Surrogate-model predictions

{"compound": "cubic dititanium carbide (111) on an orthorhombic dimolybdenum carbide (101) substrate", "method": "ML-r²SCAN+rVV10", "work of separation [J/m²]": 4.93}